Within ML-r2SCAN+U, yttrium molybdate (Y2Mo3O12) (Pbcn, No. 60) is found to have an electron effective mass of 1.98 m_e.

GeTiSe4 (I-4) was studied in ML-r2SCAN+rVV10, without spin-orbit coupling, over all directions, where its electron effective mass equals 1.11 m_e.